Output of a DFT surrogate for materials that may not exist.

Crystal, Functional, Remark, Result
Fm-3m SrCl2(111) on P3121 GaPO4(0001), ML-r2SCAN+rVV10 with HSE06 band edges, -, electron barrier from GaPO4 into SrCl2 0.94 eV
tetragonal ThOS(001) on tetragonal CuGaS2(110), ML-r2SCAN+rVV10 with HSE06 band edges, -, electron barrier from CuGaS2 into ThOS -1.46 eV
cubic InAs(111)A on hexagonal BN(0001), ML-r2SCAN+rVV10 with HSE06 band edges, -, electron barrier from BN into InAs -2.92 eV
cubic CsCl(110) on cubic La2Hf2O7(110), ML-r2SCAN+rVV10 with HSE06 band edges, -, electron barrier from La2Hf2O7 into CsCl 0.27 eV
trigonal MgI2(0001) on trigonal BiPO4(10-10), ML-r2SCAN+rVV10 with HSE06 band edges, -, electron barrier from BiPO4 into MgI2 0.94 eV
orthorhombic Au2O3(010) on rhombohedral Cr2O3(01-12), ML-r2SCAN+rVV10 with HSE06 band edges, -, electron barrier from Cr2O3 into Au2O3 -1.60 eV
cubic CaS(100) on rhombohedral LaAlO3(10-14), ML-r2SCAN+rVV10 with HSE06 band edges, -, electron barrier from LaAlO3 into CaS 0.05 eV
rhombohedral SnSb2Te4(0001) on rhombohedral BaSiF6(11-20), ML-r2SCAN+rVV10 with HSE06 band edges, -, electron barrier from BaSiF6 into SnSb2Te4 -4.25 eV
monoclinic BiVO4(010) on tetragonal Cu2ZnSnS4(100), ML-r2SCAN+rVV10 with HSE06 band edges, -, electron barrier from Cu2ZnSnS4 into BiVO4 -0.18 eV
cubic Rb2S(111) on rhombohedral LaAlO3(10-14), ML-r2SCAN+rVV10 with HSE06 band edges, -, electron barrier from LaAlO3 into Rb2S 0.39 eV
"Pa-3 PtAs2(100) on F-43m InP(111)A, fit 3", ML-r2SCAN+rVV10 with HSE06 band edges, -, electron barrier from InP into PtAs2 -0.20 eV
cubic BaZrO3(100) on HfO2(010) [Pbca], ML-r2SCAN+rVV10 with HSE06 band edges, -, electron barrier from HfO2 into BaZrO3 -0.66 eV
orthorhombic SnS(100) on cubic AlP(110), ML-r2SCAN+rVV10 with HSE06 band edges, -, electron barrier from AlP into SnS -0.37 eV
"cubic Na2Te(111) on cubic GaSb(110), coincidence cell 2", ML-r2SCAN+rVV10 with HSE06 band edges, -, electron barrier from GaSb into Na2Te 1.33 eV
tetragonal SrHBr(001) on monoclinic BaO2H2(10-1), ML-r2SCAN+rVV10 with HSE06 band edges, -, electron barrier from BaO2H2 into SrHBr -1.80 eV
tetragonal Ba2OTe(001) on cubic Ge(110), ML-r2SCAN+rVV10 with HSE06 band edges, -, electron barrier from Ge into Ba2OTe 0.32 eV
"cubic AgI(110) on cubic Si(110), coincidence cell 3", ML-r2SCAN+rVV10 with HSE06 band edges, -, electron barrier from Si into AgI 0.28 eV
rhombohedral BaGeF6(01-12) on orthorhombic SnS(100), ML-r2SCAN+rVV10 with HSE06 band edges, -, electron barrier from SnS into BaGeF6 1.53 eV
rhombohedral YOF(0001) on trigonal Si3N4(10-10), ML-r2SCAN+rVV10 with HSE06 band edges, -, electron barrier from Si3N4 into YOF -1.56 eV
Pnma MoO3(100) on Pbcn CaNb2O6(100), ML-r2SCAN+rVV10 with HSE06 band edges, -, electron barrier from CaNb2O6 into MoO3 -4.23 eV
hexagonal BaAgP(10-10) on cubic BaO(100), ML-r2SCAN+rVV10 with HSE06 band edges, -, electron barrier from BaO into BaAgP -0.41 eV
"Pna21 MgSiN2(100) on R-3m RbTbSe2(10-14), fit 2", ML-r2SCAN+rVV10 with HSE06 band edges, 4f levels left out, electron barrier from RbTbSe2 into MgSiN2 2.13 eV
cubic Lu2O3(100) on orthorhombic CoAsS(010), ML-r2SCAN+rVV10 with HSE06 band edges, -, electron barrier from CoAsS into Lu2O3 2.19 eV
monoclinic InGa3N4(010) [wurtzite (11-20)] on orthorhombic GeS(100), ML-r2SCAN+rVV10 with HSE06 band edges, -, electron barrier from GeS into InGa3N4 -0.71 eV